Crystal, Symmetry, Method, Onset of direct absorption at 1 per μm [eV]
monoclinic K2Rb2Be3Cd3S8, Pm, ML-r2SCAN shifted to the HSE06 gap, 3.57